Neural-network predictions for known or invented materials (not simulated directly):

| crystal | symmetry | functional | formation energy [eV/atom] |
|---|---|---|---|
| SnTe3 | Cmcm | ML-r2SCAN+D4 | -0.08 |
| Ge2Pd5Pt5 | P1, no. 1 | ML-r2SCAN | -0.25 |